Pt3Sn(111) on an olivine-structured BeAl2O4(100) substrate by ML-r2SCAN+rVV10 with HSE06 band edges => electron barrier 5.6 eV
Ga0.875In0.125As/In0.5625Ga0.4375As0.5Sb0.5 interface, strained to InP (001) by ML-HSE06 + spin-orbit coupling (remark: this method failed a lab check) => hole barrier from the first layer into the second -0.4 eV
Mg(0001)/ML HfS2 contact by ML-r2SCAN+rVV10 with HSE06 band edges (remark: this method failed a lab check) => electron barrier 0.3 eV
orthorhombic InBH4 [Cmcm, no. 63] by ML-HSE06 => estimated band gap 3.1 eV